ML-r²SCAN predicts that Mg3Pt7Au2 (space group P4mm, no. 99) has an ω_p of 4.91 eV.

ML-r²SCAN gives Zr6MnPd (space group I4/mmm, no. 139) an ω_p of 3.30 eV.

ML-r²SCAN predicts that ordered ZrGe0.75Sn0.25 (space group Pm, no. 6) has an ω_p of 2.30 eV.

ML-r²SCAN gives TaRh6Ir (space group P4/mmm, no. 123) an ω_p of 5.70 eV.

ML-r²SCAN gives Y2FeZn3 (space group R-3m, no. 166) an ω_p of 3.76 eV.

ML-r²SCAN gives TiV2Ru (space group Immm, no. 71) an ω_p of 5.03 eV.

ML-r²SCAN gives NiCo2S2 (space group Ibam, no. 72) an ω_p of 1.61 eV.

ML-r²SCAN gives Ta2ON2 (space group I4/mmm, no. 139) an ω_p of 5.26 eV.

ML-r²SCAN predicts that RhTl2 (space group I4/mcm, no. 140) has an ω_p of 4.58 eV.

ML-r²SCAN gives Mn2FeCo (space group P4mm) an ω_p of 3.61 eV.

ML-r²SCAN gives La2CdZnB (space group P4/mmm, no. 123) an ω_p of 3.79 eV.

ML-r²SCAN predicts that CrAu8Si (space group R-3m, no. 166) has an ω_p of 5.10 eV.

ML-r²SCAN predicts that Mg2Ti10Zn14NiIr (space group R-3m, no. 166) has an ω_p of 1.96 eV.

ML-r²SCAN gives Ga9Co2W2N2 (space group P21/c, no. 14) an ω_p of 2.19 eV.

ML-r²SCAN gives In5PdCu2 (space group Pbam, no. 55) an ω_p of 6.36 eV.

ML-r2SCAN+rVV10 gives Ba2RuAgN (space group P4/mmm, no. 123) an ω_p of 4.22 eV.

ML-r²SCAN predicts that LaCo6As4 (space group P-6m2, no. 187) has an ω_p of 1.68 eV.

ML-r²SCAN predicts that NbIrZn (space group C2221, no. 20) has an ω_p of 2.50 eV.

ML-r²SCAN gives Mg3Au6In (space group P21/m) an ω_p of 6.00 eV.

ML-r²SCAN predicts that Ca4Rh3 (space group R-3m, no. 166) has an ω_p of 3.27 eV.

ML-r²SCAN predicts that LuRu3 (space group Pm-3m, no. 221) has an ω_p of 6.57 eV.

ML-r²SCAN gives NiAg4Zn4 (space group I4/mmm, no. 139) an ω_p of 7.42 eV.

ML-r²SCAN predicts that YAuCu2Al (space group C2) has an ω_p of 4.98 eV.

ML-r²SCAN predicts that MgRhGa2 (space group Cmcm) has an ω_p of 5.45 eV.

ML-r2SCAN+U predicts that CaPd2PtO6 (space group Cmmm, no. 65) has an ω_p of 0.96 eV.

ML-r²SCAN gives ScTi2Pd3 (space group Cmmm, no. 65) an ω_p of 3.85 eV.

ML-r²SCAN predicts that Ca2Au2Al3Sn (space group Cm, no. 8) has an ω_p of 3.97 eV.

ML-r²SCAN predicts that Mn4Ir7Pt (space group P-1, no. 2) has an ω_p of 2.76 eV.

ML-r²SCAN gives Ta5In3 (space group Cmmm, no. 65) an ω_p of 3.42 eV.

ML-r²SCAN gives Mo2P (space group P21/m) an ω_p of 3.80 eV.

ML-r²SCAN predicts that Hf2Pd8P (space group Immm) has an ω_p of 3.25 eV.

ML-r²SCAN gives Cu6Ru5Au9 (space group P21, no. 4) an ω_p of 3.11 eV.